Wherever a method is named below, the value is a machine-learned estimate of what it would give, not a calculation or measurement. Some random noise has been added.

Checked the surrogate r²SCAN relaxed work of separation for Pd(111) on Si2N2O(110) (sinoite type) with boron at 3.0 atoms per nm² between them (remark: not checked against measurements) and got about 2.0 J m⁻².
If surrogate r²SCAN is used for Rh(001) deposited over hydrogen at 0.40 monolayer coverage on HfO2(101) (tetragonal zirconia structure) (remark: not checked against measurements), the resulting relaxed work of separation (cost per unit area of detaching the film, with the impurity on the more favourable face) is 0.48 J m⁻².
Surrogate r2SCAN+rVV10 | TiN(001) on Zr-ended ZrB2(0001) (aluminium diboride type) with an amount of boron equivalent to 1/4 ML where the two meet (remark: this method has passed no lab check, and failed one on pairs that react) | work of separation (relaxed separated slabs minus the joined interface, per unit area, with the impurity on its preferred side) | 3.6 J m⁻²
Estimated work of separation after relaxation for the TiN(001)/PtSi(011) (MnP type) stack with an amount of oxygen equivalent to 0.19 ML between the layers (remark: this method has passed no lab check, and failed one on pairs that react) (surrogate r2SCAN+rVV10): 2.1 J m⁻².
We report the surrogate r2SCAN+rVV10 relaxed separation energy per unit area for Ag(001) on CdF2(111) (fluorite type) with 1.4e15 titanium atoms per square centimetre where the two meet (remark: this method failed a lab check: a work of adhesion's change between two substrates) as 1.7 J m⁻².
Surrogate r2SCAN+rVV10 puts the relaxed adhesion energy (work per area to split the interface, minimized over which surface keeps the impurity) for an interface holding oxygen at a dose of 3.2e14 cm^-2 between Ca(111) and B-ended W2B(001) (CuAl2 type) (remark: this method has passed no lab check, and failed one on pairs that react) at about 1.7 J m⁻².
What does surrogate r2SCAN+rVV10 give for the interfacial work of separation of Rh(001) on La2O3(0001) (A-type sesquioxide type) with hydrogen impurities at 5.6e14 cm⁻² between them (remark: this method failed a lab check: a work of adhesion's change between two substrates)? about 1.3 J m⁻².
The entry for an interface holding chlorine impurities at 8.7e14 cm⁻² between Li(110) and Si3N4(0001) (α-silicon nitride structure) (remark: this method failed its lab check) records the surrogate r2SCAN+rVV10 relaxed interfacial work of separation as 1.7 J m⁻².
Next is In(101) on Ta-ended Ta2N(0001) (ε-Fe2N type) with 7.5 atoms of manganese per square nanometre trapped beneath the film (remark: not checked against measurements), where surrogate r²SCAN puts the relaxed work of separation (impurity left on the energetically preferred surface) at 2.9 J m⁻².
